ML-DFT (r2SCAN) predicts that Y4TiSi2Te9F6 in Cmcm has a normal-incidence reflectance below the band gap of 0.23.
ML-DFT (r2SCAN) predicts that tetragonal Ag2BaGeS4 in I-4 has a normal-incidence reflectance below the band gap of 0.18.
ML-hybrid DFT (HSE06) predicts that YScIrO6 in P-31c has a normal-incidence reflectance below the band gap of 0.17.
ML-r2SCAN and r2SCAN+rVV10 predicts that cubic ordered In0.875Al0.125Sb in F-43m has a normal-incidence reflectance below the band gap of 0.34.
ML-DFT (r2SCAN) predicts that hexagonal BiAs7O19 in P6322 has a normal-incidence reflectance below the band gap of 0.11.
ML-DFT (r2SCAN) gives monoclinic HfVPO7 in P21/c a normal-incidence reflectance below the band gap of 0.09.
ML-hybrid DFT (HSE06) predicts that orthorhombic ErLi3O2(PO3)2S in Pmmn has a normal-incidence reflectance below the band gap of 0.065.
ML-hybrid DFT (HSE06) gives As3(PO4)2 in P21/c a normal-incidence reflectance below the band gap of 0.07.
ML-r2SCAN+U+rVV10 and HSE06 predicts that orthorhombic HfCu3Te4Mo3PdO24 in P21212 has a normal-incidence reflectance below the band gap of 0.13.
ML-DFT (r2SCAN) gives monoclinic Pr3Ge2SbO11 in Pm a normal-incidence reflectance below the band gap of 0.11.
ML-hybrid DFT (HSE06) predicts that monoclinic Sr3CrMo2O9 in C2/m has a normal-incidence reflectance below the band gap of 0.19.
ML-DFT (r2SCAN) predicts that zircon-type samarium orthovanadate has a normal-incidence reflectance below the band gap of 0.11.
ML-hybrid DFT (HSE06) gives Cd2CuO2F2 in I4/mmm a normal-incidence reflectance below the band gap of 0.10.
ML-DFT (r2SCAN) predicts that monoclinic Lu2Ti4O11 in C2/c has a normal-incidence reflectance below the band gap of 0.15.
ML-r2SCAN+U and HSE06 gives rhombohedral BaZnCr2Te8 in R-3 a normal-incidence reflectance below the band gap of 0.34.
ML-DFT (r2SCAN) gives Cs2WO4 in Pnma a normal-incidence reflectance below the band gap of 0.057.
ML-DFT (r2SCAN) gives monoclinic Ga3Pb2SO9 in Cm a normal-incidence reflectance below the band gap of 0.11.
ML-DFT (r2SCAN) predicts that monoclinic Ge(SeO3)2 in P21/c has a normal-incidence reflectance below the band gap of 0.09.
ML-hybrid DFT (HSE06) gives orthorhombic Ga5As3Se3 in Pmm2 a normal-incidence reflectance below the band gap of 0.24.
ML-DFT (r2SCAN) gives monoclinic Sm4Ta2Te2Pb2O11 in P2/c a normal-incidence reflectance below the band gap of 0.18.
ML-hybrid DFT (HSE06) predicts that monoclinic MnH2Cl6 in C2/c has a normal-incidence reflectance below the band gap of 0.10.
ML-hybrid DFT (HSE06) predicts that Ag2CdGeSe2S2 in Pmn21 has a normal-incidence reflectance below the band gap of 0.18.
ML-hybrid DFT (HSE06) gives monoclinic BaAg2SiSe3S in Cm a normal-incidence reflectance below the band gap of 0.18.
ML-hybrid DFT (HSE06) predicts that rhombohedral Y6Si3N10 in R-3c has a normal-incidence reflectance below the band gap of 0.17.